Estimates only: a machine-learned model predicted what each named method would give, and no value below is a calculation or measurement. Some random noise has been added.

Modelling one Sb atom in place of a host Si atom paired with a single Be atom replacing Si at nearest-neighbour distance in Si with ML-predicted HSE06, one finds that the association energy (energy released on pairing, with all species neutral) is 1.8 eV.
This section concerns an interface holding B impurities at 4.6e14 cm⁻² between Os(0001) and WO3(001) (monoclinic tungsten trioxide structure) (remark: this method failed a lab check: a work of adhesion's change between two substrates), whose relaxed separation work (lower of the values for leaving the impurity on the film or on the substrate) in ML-predicted r2SCAN+rVV10 is about 1.37 J/m².
Result for the Cr(110)/rock salt-type KCl(110) stack with O at an areal density of 12.7 nm^-2 between the layers (remark: not checked against measurements), ML-predicted r2SCAN level, work of separation (relaxed, with the impurity staying on whichever surface gives the lower energy): about 0.25 J/m2.
Density functional theory with ML-predicted HSE06 puts the interstitial binding energy (relative to the existing neutral cluster and a distant neutral interstitial, positive if bound) for the Al3V complex in silicon with one Zr atom in an interstitial position attached at 1.7 eV.
The ML-predicted r2SCAN+rVV10 value of the film-substrate work of separation (including relaxation, with the impurity remaining on the surface where it is more stable) for C49-type HfSi2(101) coated with NiAl(110), with Cl at a coverage of 0.29 ML at the boundary (remark: this method has passed no lab check, and failed one on pairs that react) is 0.75 J/m².
The value we adopt for the ML-predicted HSE06 incremental interstitial binding energy of an interstitial Fe atom trapped by a vacant site bordered by one B in substitutional positions in Si (Fd-3m) (remark: all defects neutral) is 4.05 eV.
Note on the Cl interstitial at the plane of contact between Re (hcp) and Ge(001) (remark: an idealized interface): segregation energy (final minus initial energy as the dopant leaves the semiconductor interior for the best interface site) with ML-predicted r2SCAN is -2.8 eV.
